Estimates for ideal, clean interfaces

- P-62m Pd2Ge(10-10) on P21/c HfO2(11-1): surrogate r2SCAN+rVV10 (remark: this method failed a lab check: work of separation) ideal work of separation (W_sep) 1.1 J/m²
- CoAl(110)/InP(111)B: surrogate r2SCAN+rVV10 (remark: this method failed a lab check: work of separation) ideal work of separation (W_sep) 2.3 J/m²
- tetragonal BaTiO3(110)/Bi2MgO6(110): surrogate r2SCAN+rVV10 ideal work of separation (W_sep) 1.7 J/m²
- NiSb2(110)/Cu(110): surrogate r2SCAN+rVV10 ideal work of separation (W_sep) 2.5 J/m²
- V(110)/TaN-terminated tungsten carbide-structured TaN(10−11) stack: surrogate r2SCAN+rVV10 (remark: this method has passed no lab check, and failed one on pairs that react) separation work 5 J/m²
- Fd-3m YRh2(111) on Pbcn Mo2C(010): surrogate r2SCAN+rVV10 ideal work of separation (W_sep) 3.9 J/m²
- β-MoTe2(001)/PtCoO2(01-12): surrogate r2SCAN+rVV10 ideal work of separation (W_sep) 0.8 J/m²
- SrNb4O6(001)/Ti5Si4(001): surrogate r2SCAN+rVV10 ideal work of separation (W_sep) 1.9 J/m²
- CsAu(110)/BaZnOS(110): surrogate r2SCAN+rVV10 ideal work of separation (W_sep) 0.8 J/m²
- Ti9Se2(010)/YIr2(110): surrogate r2SCAN+rVV10 ideal work of separation (W_sep) 3.6 J/m²
- R-3m CdCN2(01-12) on I4/mmm BaO2(001): surrogate r2SCAN+rVV10 ideal work of separation (W_sep) 0.5 J/m²
- Cu3Au(111) on TiO2(001) (anatase structure): surrogate r2SCAN+rVV10 (remark: this method failed a lab check: a work of adhesion's change between two substrates) separation work 1 J/m²
- BaMoO3(100)/ilmenite-type CaSnO3(0001): surrogate r2SCAN+rVV10 (remark: this method failed a lab check: work of separation) ideal work of separation (W_sep) 1.3 J/m²
- NiSb(10-11)/Mg(0001): surrogate r2SCAN+rVV10 ideal work of separation (W_sep) 1.9 J/m²
- Im-3m W(100) on I41/a AgTcO4(001): surrogate r2SCAN+rVV10 (remark: this method failed a lab check: work of separation) ideal work of separation (W_sep) 3.5 J/m²
- AlTi4N3(0001)/AlGaN2(010) [wurtzite (10-10)]: surrogate r2SCAN+rVV10 (remark: this method failed a lab check: work of separation) ideal work of separation (W_sep) 3.4 J/m²
- Zn(0001)/AlN(11−20) stack: surrogate r2SCAN+rVV10 (remark: this method failed its lab check) separation work 1.3 J/m²
- VRh3(110)/SrPd2(100): surrogate r2SCAN+rVV10 ideal work of separation (W_sep) 3.5 J/m²
- Fm-3m NbN(100) on Pm-3m NbO(100): surrogate r2SCAN+rVV10 ideal work of separation (W_sep) 4.2 J/m²
- Im-3m V(100) on Pm-3m YPt3(100): surrogate r2SCAN+rVV10 ideal work of separation (W_sep) 6.5 J/m²
- TaN(10-10) (P-6m2)/XeIF7(001): surrogate r2SCAN+rVV10 (remark: this method failed a lab check: work of separation) ideal work of separation (W_sep) 0.4 J/m²
- Fm-3m Ag(110) on I-42d AgGaS2(103): surrogate r2SCAN+rVV10 (remark: this method failed a lab check: work of separation) ideal work of separation (W_sep) 1.1 J/m²
- ZnGeP2(110)/La2GeI2(0001): surrogate r2SCAN+rVV10 ideal work of separation (W_sep) 0.2 J/m²
- Co2Si(100)/Ti2Se(100): surrogate r2SCAN+rVV10 ideal work of separation (W_sep) 4.4 J/m²
- TiN(001) on Ga2O3(010) (β-gallia structure): surrogate r2SCAN+rVV10 (remark: this method failed a lab check: a work of adhesion's change between two substrates) separation work 2 J/m²
- hexagonal YSi2(11-20)/Pd2Ge(10-10): surrogate r2SCAN+rVV10 ideal work of separation (W_sep) 2.3 J/m²
- ferroelectric orthorhombic HfO2(210)/AlN(11-20): surrogate r2SCAN+rVV10 ideal work of separation (W_sep) 2.1 J/m²
- Fm-3m Ni(111) on P63/mmc AuSn(0001): surrogate r2SCAN+rVV10 ideal work of separation (W_sep) 2.7 J/m²
- P4/nmm PbClF(001) on R-3 CaSnO3(01-12): surrogate r2SCAN+rVV10 ideal work of separation (W_sep) 0.8 J/m²
- PdHg(101)/NiAs(10-11): surrogate r2SCAN+rVV10 ideal work of separation (W_sep) 2 J/m²
- CuZn(110) on Ta2Si(101) (CuAl2 structure): surrogate r2SCAN+rVV10 (remark: this method has passed no lab check, and failed one on pairs that react) separation work 3.5 J/m²
- AlAs(110)/Rb2O(110): surrogate r2SCAN+rVV10 ideal work of separation (W_sep) 1.1 J/m²